{"compound": "largely disordered MgRu on amorphous HfO2 with 7 O/nm² between them", "method": "ML-r2SCAN", "remark": "a learned potential made the glass; this method failed a lab check", "effective metal work function [eV]": 3.9}
{"compound": "amorphous Zr31As26Se35S8", "method": "ML-r2SCAN with HSE06's shift", "remark": "a learned potential made the glass; this method failed a lab check", "estimated Tauc gap energy ET [eV]": 1.8}
{"compound": "Al2ZnGa2Bi2Te8Se2", "space_group": "No. 2", "method": "ML-HSE06", "electronic dielectric constant": 9}
{"compound": "O-terminated diamond(100)–Pb interface", "method": "ML-r2SCAN with HSE06 band edges", "remark": "this method failed a lab check", "barrier height ΦBn [eV]": 3.3}
{"compound": "manganic carbonate", "space_group": "No. 2", "method": "ML-r2SCAN+U", "formation energy per atom [eV per atom]": -1.6}
{"compound": "Ca20BeNi3O24 (calcium beryllium nickel oxide)", "space_group": "No. 107", "method": "ML-r2SCAN", "electron effective mass [m₀]": 9}
{"compound": "Ni5Pd4Ru5W6", "space_group": "P2/m", "method": "ML-r2SCAN", "formation energy per atom [eV per atom]": 0.0}
{"compound": "4H-SiC(000-1)–CuAl2 interface", "method": "ML-r2SCAN", "energy per unit interface area [J/m2]": 1.6}